## monoclinic strontium gallium fluoride SrGaF5 in C2/c
ML-r²SCAN results
static ε_r: 6.42